Estimated by a model fitted to DFT

Task: estimate the estimated HSE06 result for copper at an interstitial site neighboring a boron antisite on the nitrogen site in h-BN (remark: shallow levels aren't counted).
Answer: (+2/+1) level relative to the valence band maximum 0.57 eV

Task: estimate the estimated HSE06 result for F on O's site next to I on O's site in alpha-quartz SiO2 (space group P3221) (remark: shallow levels aren't counted).
Answer: (0/-1) level relative to the valence band maximum 7.17 eV

Task: estimate the surrogate HSE06 result for carbon at an interstitial site neighboring oxygen replacing nitrogen in beta-Si3N4 (remark: shallow levels aren't counted).
Answer: (+1/0) level relative to the valence band maximum 2.21 eV

Task: estimate the ML-HSE06 result for nickel at an interstitial site neighboring molybdenum replacing gallium in GaSb-I (remark: shallow levels aren't counted).
Answer: (+1/0) level relative to the valence band maximum 0.27 eV

Task: estimate the ML-HSE06 result for an oxygen–magnesium divacancy in rock-salt MgO (remark: shallow levels aren't counted).
Answer: (0/-1) level relative to the valence band maximum 3.79 eV

Q: What does ML-predicted HSE06 give for sodium replacing aluminum neighboring gallium replacing aluminum in α-Al2O3 (space group R-3c, No. 167) (remark: shallow levels aren't counted)?
A: The (+1/0) level relative to the valence band maximum is 0.7 eV.

Q: What does ML-HSE06 give for yttrium replacing aluminum neighboring sodium replacing aluminum in wurtzite AlN (remark: shallow levels aren't counted)?
A: The (0/-1) level relative to the valence band maximum is 1.28 eV.

Q: What does surrogate HSE06 give for fluorine at an interstitial site neighboring indium replacing hafnium in ordered Hf0.5Zr0.5O2 (space group Pc, No. 7) (long-range-ordered alloy) (remark: shallow levels aren't counted)?
A: The (-1/-2) level relative to the valence band maximum is 1.44 eV.

Task: estimate the ML-predicted HSE06 result for cobalt at an interstitial site neighboring phosphorus replacing oxygen in rutile GeO2 (remark: shallow levels aren't counted).
Answer: (+2/+1) level relative to the valence band maximum 1.58 eV

Task: estimate the ML-estimated HSE06 result for tungsten replacing zirconium neighboring chlorine replacing oxygen in m-ZrO2 (remark: shallow levels aren't counted).
Answer: (0/-1) level relative to the valence band maximum 4.74 eV

Task: estimate the surrogate HSE06 result for fluorine at an interstitial site neighboring sodium replacing hafnium in monoclinic HfO2 (remark: shallow levels aren't counted).
Answer: (-2/-4) level relative to the valence band maximum 2.45 eV

Task: estimate the ML-estimated HSE06 result for silicon replacing strontium neighboring aluminum replacing titanium in antiferrodistortive SrTiO3 (remark: shallow levels aren't counted).
Answer: (+3/+1) level relative to the valence band maximum 0.46 eV